Every entry in this file is a machine-learned estimate of what the listed functional would return, not a calculated or measured result. Some random noise has been added.

Note on the NiAl(110)/γ-LiAlO2-type LiAlO<sub>2</sub>(100) interface with 1.0e15 atoms/cm² of fluorine (remark: not checked against measurements): work of separation (relaxed, with the impurity staying on whichever surface gives the lower energy) with ML-r²SCAN is 0.4 J/m^2.
Evaluating the work of separation for a layer of NiAl(110) on a substrate of B-terminated aluminium diboride-type YB<sub>2</sub>(0001) with carbon at 4.3 atoms per nm² sandwiched between them (remark: not checked against measurements) with ML-r²SCAN gives 2.6 J/m^2.
ML-r2SCAN+rVV10 | an interface holding an amount of hydrogen equivalent to 0.70 ML between Co(0001) and rock salt-type TiC(110) (remark: this method has passed no lab check, and failed one on pairs that react) | relaxed interfacial work of separation | 2.88 J/m^2
For the interfacial work of separation (both surfaces relaxed, impurity retained by the one that binds it more strongly) for the Ag(111)/MnP-type NiGe(111) junction incorporating zirconium at a dose of 4.9e14 cm^-2 (remark: this method has passed no lab check, and failed one on pairs that react), the ML-r2SCAN+rVV10 value is 2.34 J/m^2.
The ML-r2SCAN+rVV10 number for the impurity-modified work of separation of the Ru(0001)/B-terminated aluminium diboride-type NbB<sub>2</sub>(0001) interface after the addition of chlorine at a dose of 8.6e14 cm^-2 (remark: this method has passed no lab check, and failed one on pairs that react) is about 0.4 J/m^2.
The ML-r2SCAN+rVV10 value of the interfacial work of separation (both surfaces relaxed, impurity retained by the one that binds it more strongly) for Ag(111) deposited over 4.4 atoms/nm² of fluorine on Si-terminated A15-type V<sub>3</sub>Si(111) (remark: this method has passed no lab check, and failed one on pairs that react) is 0.9 J/m^2.
The short answer is that the ML-r2SCAN+rVV10 work of separation after relaxation for the Co(0001)/bixbyite-type Y<sub>2</sub>O<sub>3</sub>(110) boundary decorated with 1.3e15 atoms/cm² of chlorine (remark: this method failed a lab check: a work of adhesion's change between two substrates) is about 0.8 J/m^2.
